A fitted model's guesses for real and hypothetical materials (not first-principles results)

Q: What does ML-DFT (r2SCAN) give for AcY₂Tl₃Te₆ in C2/m?
A: The r2SCAN-calculated ε_inf is 8.4.

Task: estimate the ML-r2SCAN+rVV10 result for P-62m Yb3Si5(10-10) on F-43m SiC(110) (remark: this method failed a lab check).
Answer: separation work 2.53 J/m^2

Q: What does ML-DFT (r2SCAN) give for crystalline Ag₃Ta on ZrO₂ (remark: a learned potential made the glass)?
A: The unrelaxed work of adhesion is 1.91 J/m^2.

Task: estimate the ML-DFT (r2SCAN) result for AuCsTe in Pmma (at 300 K).
Answer: phonon thermal conductivity of the isotopically pure crystal 0.47 W/(m·K)

Q: What does ML-DFT (r2SCAN) give for Cu at infinite dilution in Nb in Im3̄m?
A: The solution energy relative to the elemental solute is 0.46 eV.

Task: estimate the ML-DFT (r2SCAN) result for BiZn₄Ag₈ in I4/mmm.
Answer: compression modulus 93 GPa

Q: What does ML-DFT (r2SCAN) give for LiPbPO4·H2O in Pna21?
A: The ε_inf is 3.19.

Task: estimate the ML-r2SCAN+rVV10 result for Fm3̄m Au(110)/Fm3̄m BaO(100) (remark: this method failed a lab check).
Answer: separation work 1.00 J/m^2

Q: What does ML-DFT (r2SCAN) give for the (022̄1) face of BiFe₅₃ in R32?
A: The E_vac − EF is 4.01 eV.

Task: estimate the ML-DFT (r2SCAN) result for Sc4NiIn12 in Im-3m.
Answer: bare plasma frequency ωpl 3.14 eV

Task: estimate the ML-DFT (r2SCAN) result for a-SiO₂/a-HfO₂ (oxide layer: 75% Al + 25% Sc) (remark: a learned potential made the glass; this method failed a lab check; the HfO2 is largely crystalline).
Answer: change in threshold voltage 0.070 V

Task: estimate the ML-DFT (r2SCAN) result for CdAgPS₄ in Pc.
Answer: total (electronic + ionic) dielectric constant 8.8

Q: What does ML-DFT (r2SCAN) give for Zn₁₂AlZr₄Mg₄Ba₂ in P4̄m2?
A: The compression modulus is 64 GPa.

Task: estimate the ML-r2SCAN+rVV10 result for the (0 1 1) face of GaBa₂PS₅ in Pnma.
Answer: VBM depth below vacuum 4.88 eV

Task: estimate the ML-DFT (r2SCAN) result for In10CoNi4Pd8 in I-4m2.
Answer: compression modulus 132 GPa

Q: What does ML-DFT (r2SCAN) give for crystalline Zr₃TiC₄ on Al₂O₃ (remark: a learned potential made the glass; this method failed a lab check)?
A: The effective gate work function φm,eff is 4.31 eV.

Task: estimate the ML-r2SCAN+rVV10 result for monolayer ZrS3 on Pb(111).
Answer: rigid work of separation 0.42 J/m^2

Q: What does ML-DFT (r2SCAN) give for Mn₄ZrMg₅ in P4/mmm?
A: The shear modulus G is 34.1 GPa.

Task: estimate the ML-r2SCAN+rVV10 result for the (0 1 0) face of Tb₂(CO₃)₂(C₂O₄)·2H₂O in Cmcm (from the bulk band edges) (remark: 4f levels left out).
Answer: VBM depth below vacuum 7.99 eV

Task: estimate the ML-r2SCAN+rVV10 result for V(110) on Al-ended Nb2AlC(0001) (211 MAX structure) (remark: this method failed a lab check).
Answer: ideal work of separation (W_sep) 4.29 J/m^2

Task: estimate the ML-r2SCAN+rVV10 result for Hg₂H₃C₄N₂Cl₄O in C222.
Answer: shear modulus G 6.8 GPa

Q: What does ML-DFT (PBEsol) give for Ti13Pt3B20 in P-6m2?
A: The compression modulus is 250 GPa.

Task: estimate the ML-DFT (r2SCAN) result for Mo₂LuCsO₈ in R3.
Answer: ε_inf 3.10

Task: estimate the ML-r2SCAN+rVV10 result for melt-quenched amorphous 29.9Al₂O₃–36.4MgO–33.8SiO₂ (mol%) (remark: a learned potential made the glass).
Answer: dens. 2.88 g/cm3